Estimates for ideal, clean interfaces

surrogate r2SCAN+rVV10 gives BaTiO3 (11-20) (R3m)/YScO3 (100) (Pnma) a work of separation of 2.68 J/m².
surrogate r2SCAN+rVV10 gives FePt (101) (P4/mmm)/Ta2C (01-11) (P-3m1) a work of separation of 3.86 J/m².
surrogate r2SCAN+rVV10 gives P63/mcm Ti5Si3(10-10) on R-3 ZnTiO3(10-14) (remark: this method failed a lab check: work of separation) a work of separation of 3.31 J/m².
surrogate r2SCAN+rVV10 predicts that VTc (111) (Pm-3m)/BaMg2Sb2 (0001) (P-3m1) (remark: this method failed a lab check: work of separation) has a work of separation of 2.31 J/m².
surrogate r2SCAN+rVV10 gives Fd-3m Si(100) on Pnma CaSnO3(100) a work of separation of 2.4 J/m².
surrogate r2SCAN+rVV10 gives wurtzite-type GaN (10−10) covered by Zr (0001) (remark: this method failed its lab check) a work of separation of 3.1 J/m².
surrogate r2SCAN+rVV10 predicts that VN (100) (Fm-3m)/LuN (100) (Fm-3m) (remark: this method failed a lab check: work of separation) has a work of separation of 1.92 J/m².
surrogate r2SCAN+rVV10 gives R-3m B13C2(0001) on P-4m2 Ga2AsP(100) [zincblende (110)] (remark: this method failed a lab check: work of separation) a work of separation of 2.15 J/m².
surrogate r2SCAN+rVV10 gives NdGa2 (10-11) (P6/mmm)/SrHfO3 (001) (Pnma) (remark: this method failed a lab check: work of separation) a work of separation of 1.66 J/m².
surrogate r2SCAN+rVV10 predicts that P-3m1 Sb2Te(0001) on Pnma Sn2S3(001) (remark: this method failed a lab check: work of separation) has a work of separation of 0.26 J/m².
surrogate r2SCAN+rVV10 gives TaNi3 (001) (Pmmn)/K2PdCl4 (111) (P4/mmm) (remark: this method failed a lab check: work of separation) a work of separation of 1.46 J/m².
surrogate r2SCAN+rVV10 gives P6/mmm LaGa2(0001) on Fddd TiGe2(010) a work of separation of 2.24 J/m².
surrogate r2SCAN+rVV10 gives ZrPtGe (101) (Pnma)/RbDyO2 (10-14) (R-3m) (remark: this method failed a lab check: work of separation) a work of separation of 1.35 J/m².
surrogate r2SCAN+rVV10 predicts that R-3c Ga2O3(0001) on P63/mmc SrAgP(0001) has a work of separation of 1.64 J/m².
surrogate r2SCAN+rVV10 gives YGe3 (010) (Cmcm)/Ca4As2O (001) (I4/mmm) (remark: this method failed a lab check: work of separation) a work of separation of 0.94 J/m².
surrogate r2SCAN+rVV10 predicts that Ta2Si (211) (I4/mcm)/Mo (110) (Im-3m) has a work of separation of 5.48 J/m².